Estimated by a model fitted to DFT

P63/mmc YCuO2(11-20) on P-3m1 MgCl2(0001) by estimated r²SCAN+rVV10 -> interfacial work of separation 0.32 J m-2